Rough figures, taken from calculations and perturbed at random

Calculations on the vacancy–Ca complex (V_O–Ca_Ga) in beta-Ga2O3 with approximate HSE06 yield an Eb (> 0 is attractive) for n-type limit, EF = Ec of 0.34 eV. With approximate HSE06, we obtain for Li on Mg's site next to N on O's site in MgO [Fm-3m] an Eb (> 0 is attractive) for Li_Mg^1- + N_O^1- -> (Li_Mg-N_O)^2- of -0.41 eV. With approximate HSE06, we obtain for the Zn–Sn complex (Zn_Ga–Sn_In) in CuAu-type In0.5Ga0.5As (alloy with ordered site occupancy) an Eb (> 0 is attractive) for neutral defects of 0.65 eV. With approximate HSE06, we obtain for the S–Ga complex (S_As–Ga_As) in GaAs an Eb (> 0 is attractive) for n-type limit, EF = Ec of 0.48 eV. With approximate HSE06, we obtain for the vacancy–As complex (V_Ga–As_N) in GaN (remark: As_N–v_Ga(0) can rearrange into a lower defect; As_N–v_Ga can rearrange into a lower defect) an Eb (> 0 is attractive) for neutral defects of 4.13 eV. Calculations on the Pt–C complex (Pt_Si–C_Si) in Si with approximate HSE06 yield an Eb (> 0 is attractive) for C_Si^0 + Pt_Si^0 -> (C_Si-Pt_Si)^0 of 0.42 eV. Calculations on the H–Y complex (H_i–Y_Hf) in ferroelectric orthorhombic HfO2 with approximate HSE06 yield an Eb (> 0 is attractive) for n-type limit, EF = Ec of 0.26 eV. With approximate HSE06, we obtain for the vacancy–Re complex (V_Mo–Re_Mo) in 2H-MoS2 [P6_3/mmc] (remark: the donor level of Re_Mo is probably too deep) an Eb (> 0 is attractive) for Re_Mo^1+ + V_Mo^1- -> (Re_Mo-V_Mo)^0 of 0.16 eV. Calculations on the Li–Ge complex (Li_Al–Ge_Al) in AlN with approximate HSE06 yield an Eb (> 0 is attractive) for Ge_Al^1+ + Li_Al^0 -> (Ge_Al-Li_Al)^1+ of 0.39 eV. With approximate HSE06, we obtain for the Ge–Ge complex (Ge_Si–Ge_Si) in beta-Si3N4 an Eb (> 0 is attractive) for Ge_Si^2- + Ge_Si^0 -> (Ge_Si-Ge_Si)^2- of 0.3 eV. With approximate HSE06, we obtain for the O–B complex (O_C–B_C) in diamond (C) an Eb (> 0 is attractive) for B_C^1- + O_C^0 -> (B_C-O_C)^1- of 2.07 eV. With approximate HSE06, we obtain for the Ti–C complex (Ti_Al–C_Al) in corundum (Al2O3) an Eb (> 0 is attractive) for C_Al^1+ + Ti_Al^1+ -> (C_Al-Ti_Al)^2+ of 0.55 eV. With approximate HSE06, we obtain for the F–F complex (F_O–F_O) in tetragonal rutile SnO2 an Eb (> 0 is attractive) for F_O^1+ + F_O^1+ -> (F_O-F_O)^2+ of -0.37 eV. With approximate HSE06, we obtain for the Ti–La complex (Ti_Hf–La_Hf) in HfSiO4 [I4_1/amd] an Eb (> 0 is attractive) for La_Hf^1+ + Ti_Hf^1+ -> (La_Hf-Ti_Hf)^2+ of 0.16 eV. Calculations on the vacancy–Al complex (V_In–Al_Zn) in InGaZnO4 [P2/m] (alloy with ordered site occupancy) with approximate HSE06 (remark: Al_Zn–v_In can rearrange into a lower defect) yield an Eb (> 0 is attractive) for Al_Zn^1+ + V_In^2- -> (Al_Zn-V_In)^1- of 0.95 eV. With approximate HSE06, we obtain for the Si–Al complex (Si_Y–Al_Y) in cubic Y2O3 an Eb (> 0 is attractive) for neutral defects of 0.58 eV.